Estimates, from a fitted model

ML-estimated band gap [electron volts]
Yb(SbO₂)₂ | 2.37
Cs2BeCl4 | 7.63
AsCsO₄Sr | 5.32
Y₀.₉₉Ti₀.₀₁O₁.₄H₀.₂ | 4.17
Zn₀.₀₅Cd₀.₉₅Se | 1.76
Mn₀.₈₉Co₀.₁₁S | 2.37
SrCuSeS | 1.23
K₂Ta₂CuO₇ | 2.54
Bi₁.₆Sb₀.₄Se₃ | 0.60
Bi₁.₉₃Cu₀.₀₇Se₂.₈₅ | 0.56
BaSc₂Se₄ | 1.74
HfSn3S2Cl6 | 2.77
BaAgGaS₃ | 2.76
As₂Se₀.₇₅S₂.₂₅ | 2.18
Nb₂SnTe₄ | 0.17
cubic ZnFe₁.₉₄Y₀.₀₆O₄ (Fd3̄m) | 1.92
Ge₀.₉₅Si₀.₀₅S | 1.68
Rb3Ti2AsSe11 | 1.30
monoclinic Ca₅B₂.₉₉Ga₀.₀₁O₉F (Cm) | 6.52
NaMgV₀.₈Sb₀.₂Se₄ | 1.41
Ba3FeTe4Br | 0.92
GeSnO₃ | 2.84
Na₀.₉₆Ag₀.₀₄BiSe₂ | 0.66
Ca₃Zn₁.₉Ni₀.₁Cl₂O₄ | 3.75
NdBTeO₆ | 4.39
Lu2CuMnO6 | 1.38
CsHgSbS3 (P21/c) | 2.29
Sb₂CdTe₄ | 0.44
BaAgScSe₃ | 1.75
K₂OsI₆ | 1.32
Zr₀.₆₄Ga₀.₃₆N | 1.76
orthorhombic Hf₀.₈₃Ge₀.₉₅Mn₀.₀₅Te₄ (Cmc2₁) | 0.56